Output of a DFT surrogate for known or invented materials:

When ZrFe2CaO6 [R3] is calculated with ML-r²SCAN+U and HSE06, the ion-clamped dielectric constant is 4.76.
We ran ML-r2SCAN on the dilute limit of Hf doping in bcc Mo and found that its E_sol relative to the pure solute element is -0.46 eV.
We ran ML-r2SCAN on non-crystalline NbBCSe (atomic ratio Nb:B:C:Se = 11:10:75:4) (remark: a learned potential made the glass; the modulus is about 15% above a fully relaxed glass's) and found that its E-modulus is 180 GPa.
We ran ML-r²SCAN+rVV10 on LaOBr(001) (P4/nmm) on a SrF2(111) (Fm-3m) substrate, fit 2 (remark: this method failed a lab check) and found that its W_sep is 0.27 J/m2.
When TaMo5La3O14 [P321] is calculated with ML-r2SCAN, the predicted band gap is 1.11 eV.
When P63/mmc Hf(10-11) on Fm-3m NaF(100) is calculated with ML-r²SCAN+rVV10 with HSE06 band edges (remark: this method failed a lab check), the n-type Schottky barrier height is 1.59 eV.
When Ir2Be2Zn4NaB6O18ICl2 [P4_2nm] is calculated with ML-r2SCAN, the ion-clamped dielectric constant is 3.37.
When K3NbTe4 [Pnma] is calculated with ML-r2SCAN, the G is 6.1 GPa.
When GaNaBr3 [P2_1/m] is calculated with ML-r²SCAN+rVV10, the formation energy from the elements is -1.25 eV atom⁻¹.
We ran ML-r²SCAN+rVV10 on ScInP2O7 [P2_1] and found that its predicted band gap is 3.80 eV.
We ran ML-HSE06 on Hf9Cu3Ni4P7Ir7 [Cm] and found that its predicted band gap is 0.00 eV.
When Cr diffusing interstitially in Cr3AlNa4O8 [R-3m] (ion charge: 2, path: the easiest) is calculated with ML-HSE06 on a learned potential's paths, the E_mig is 1.46 eV.